{"formula": "non-crystalline Al0.7B0.3O0.54N0.64", "xc": "ML-r²SCAN with HSE06's shift", "remark": "a learned potential made the glass; this method failed a lab check", "estimated Tauc gap [eV]": 4.65}
{"formula": "amorphous Cu93Zn7 oxynitride with 47% N", "xc": "ML-r²SCAN with HSE06's shift", "remark": "a learned potential made the glass; this method failed a lab check", "estimated Tauc gap [eV]": 2.30}
{"formula": "non-crystalline Y2O3–HfO2–TiO2 (48.1 mol% Y2O3, 26.7 mol% HfO2, 25.2 mol% TiO2)", "xc": "ML-r²SCAN with HSE06's shift", "remark": "a learned potential made the glass; this method failed a lab check", "estimated Tauc gap [eV]": 4.57}
{"formula": "non-crystalline Te68As25W7", "xc": "ML-r²SCAN with HSE06's shift", "remark": "a learned potential made the glass; this method failed a lab check", "estimated Tauc gap [eV]": 0.70}
{"formula": "amorphous Ni74Bi26 oxide", "xc": "ML-r²SCAN with HSE06's shift", "remark": "a learned potential made the glass; this method failed a lab check", "estimated Tauc gap [eV]": 3.25}
{"formula": "non-crystalline Se83P13Sb4", "xc": "ML-r²SCAN with HSE06's shift", "remark": "a learned potential made the glass; this method failed a lab check", "estimated Tauc gap [eV]": 1.38}
{"formula": "amorphous Y38Si24La23Nb15 oxide", "xc": "ML-r²SCAN with HSE06's shift", "remark": "a learned potential made the glass; this method failed a lab check", "estimated Tauc gap [eV]": 4.79}
{"formula": "non-crystalline Te36Ge30Sb25In9", "xc": "ML-r²SCAN with HSE06's shift", "remark": "a learned potential made the glass; this method failed a lab check", "estimated Tauc gap [eV]": 0.29}
{"formula": "non-crystalline Si0.54Al0.46O0.92N0.57", "xc": "ML-r²SCAN with HSE06's shift", "remark": "a learned potential made the glass; this method failed a lab check", "estimated Tauc gap [eV]": 5.27}
{"formula": "non-crystalline Se51As36Ge13", "xc": "ML-r²SCAN with HSE06's shift", "remark": "a learned potential made the glass; this method failed a lab check", "estimated Tauc gap [eV]": 1.48}
{"formula": "non-crystalline Te55Ge23Se22", "xc": "ML-r²SCAN with HSE06's shift", "remark": "a learned potential made the glass; this method failed a lab check", "estimated Tauc gap [eV]": 0.80}
{"formula": "non-crystalline Se41Sn34Ge25", "xc": "ML-r²SCAN with HSE06's shift", "remark": "a learned potential made the glass; this method failed a lab check", "estimated Tauc gap [eV]": 0.58}
{"formula": "non-crystalline Se63Si24Ga13", "xc": "ML-r²SCAN with HSE06's shift", "remark": "a learned potential made the glass; this method failed a lab check", "estimated Tauc gap [eV]": 2.25}
{"formula": "non-crystalline Al2O3–SiO2–Na2O (40.2 mol% Al2O3, 48.5 mol% SiO2, 11.4 mol% Na2O)", "xc": "ML-r²SCAN with HSE06's shift", "remark": "a learned potential made the glass; this method failed a lab check", "estimated Tauc gap [eV]": 5.92}
{"formula": "amorphous Al87Si8Y5 oxide", "xc": "ML-r²SCAN with HSE06's shift", "remark": "a learned potential made the glass; this method failed a lab check", "estimated Tauc gap [eV]": 5.82}
{"formula": "non-crystalline Ti0.74Sr0.26O0.78N0.64", "xc": "ML-r²SCAN with HSE06's shift", "remark": "a learned potential made the glass; this method failed a lab check", "estimated Tauc gap [eV]": 3.16}
{"formula": "non-crystalline HfO2–Ta2O5–ZrO2 (80.7 mol% HfO2, 13.6 mol% Ta2O5, 5.7 mol% ZrO2)", "xc": "ML-r²SCAN with HSE06's shift", "remark": "a learned potential made the glass; this method failed a lab check", "estimated Tauc gap [eV]": 4.96}
{"formula": "amorphous Hf51Ge30Fe19 oxide", "xc": "ML-r²SCAN with HSE06's shift", "remark": "a learned potential made the glass; this method failed a lab check", "estimated Tauc gap [eV]": 4.62}
{"formula": "non-crystalline La2O3–GeO2–Nb2O5–SiO2 (41.5 mol% La2O3, 36.9 mol% GeO2, 12.3 mol% Nb2O5, 9.2 mol% SiO2)", "xc": "ML-r²SCAN with HSE06's shift", "remark": "a learned potential made the glass; this method failed a lab check", "estimated Tauc gap [eV]": 4.88}
{"formula": "amorphous Sb20Sn68As12", "xc": "ML-r²SCAN with HSE06's shift", "remark": "a learned potential made the glass; this method failed a lab check", "estimated Tauc gap [eV]": 0.27}
{"formula": "amorphous Ge21Se40S30Zr9", "xc": "ML-r²SCAN with HSE06's shift", "remark": "a learned potential made the glass; this method failed a lab check", "estimated Tauc gap [eV]": 1.91}
{"formula": "non-crystalline Ge39Sb23S20Se18", "xc": "ML-r²SCAN with HSE06's shift", "remark": "a learned potential made the glass; this method failed a lab check", "estimated Tauc gap [eV]": 0.55}
{"formula": "non-crystalline Se41Ge26B20Te13", "xc": "ML-r²SCAN with HSE06's shift", "remark": "a learned potential made the glass; this method failed a lab check", "estimated Tauc gap [eV]": 1.22}
{"formula": "non-crystalline Hf0.68Al0.17Zr0.15O0.77N0.77", "xc": "ML-r²SCAN with HSE06's shift", "remark": "a learned potential made the glass; this method failed a lab check", "estimated Tauc gap [eV]": 3.26}